Output of a DFT surrogate for real and hypothetical materials (not calculations):

When Ba2Al2Si3 (#12) is calculated with ML-r2SCAN, the plasma frequency ω_p is 2.2 eV.

When Mg6RhIr2 (#164) is calculated with ML-r2SCAN, the plasma frequency ω_p is 4.7 eV.

When Ge5Sn (#65) is calculated with ML-r2SCAN, the plasma frequency ω_p is 4.9 eV.

When Ga2Cu3Sn3Pt3Rh (#216) is calculated with ML-r2SCAN, the plasma frequency ω_p is 6.2 eV.

We ran ML-r2SCAN on CaGa2Al4 (#65) and found that its plasma frequency ω_p is 6.3 eV.

We ran ML-r2SCAN on Cr3Pd4Ru2Rh3 (#44) and found that its plasma frequency ω_p is 3.6 eV.

We ran ML-r2SCAN on YTc2PtV4 (#166) and found that its plasma frequency ω_p is 2.9 eV.

We ran ML-r2SCAN on Hf18AlIn2GaSn2 (#99) and found that its plasma frequency ω_p is 3.0 eV.